| Formula | Theory | Free energy of segregation to grain boundaries [eV] |
|---|---|---|
| Mn dissolved in Co (hcp) at 550 K | ML-r2SCAN | -0.22 |
| Al with C in solid solution (650 K) | ML-r2SCAN | -0.47 |
| Zn in Al at 800 K | ML-r2SCAN | -0.16 |
| Pt with C in solid solution (500 K) | ML-r2SCAN | -0.37 |
| Ni with As in solid solution (550 K) | ML-r2SCAN | -0.64 |
| S in W at 500 K | ML-r2SCAN | -2.94 |
| Ba in Au at 600 K | ML-r2SCAN | -1.63 |
| Cu with Mn in solid solution (500 K) | ML-r2SCAN | -0.24 |